compound; space group; method; formation energy per atom [eV per atom]
MnFeCuAg; #160; ML-DFT-r2SCAN; 0.14